Estimates from a network trained on simulations for real and hypothetical materials (not simulated directly).

ML-r²SCAN gives V3Rh7(11-2) surface [C2/m] an E_vac − E_F of 4.87 eV. ML-r2SCAN+rVV10 gives Cu3Au(111) on MgWO4(−111) (wolframite structure) (remark: this method failed a lab check) a work of separation W_sep of 0.68 J/m^2.